Rough figures, taken from calculations and perturbed at random

1. BeO [P63mc], vacancy-assisted C on O sites (with V_O), q = -2, wurtzite: approximate HSE06 (remark: At the highest saddle the closed shell isn't the lowest electronic state) rate-limiting migration barrier (within the (0 0 1) plane) 5.06 eV
2. bixbyite Y2O3, mobile interstitial Sb carrying total charge -1: approximate r2SCAN long-range migration barrier (in all three dimensions) 1.74 eV
3. cubic BN, Be_B + V_B complex in the -4 charge state: approximate r2SCAN (remark: The guest and the vacancy have formal charges of one sign, so they may repel, and be kept together only by the definition) activation energy for migration (in all three dimensions) 3.34 eV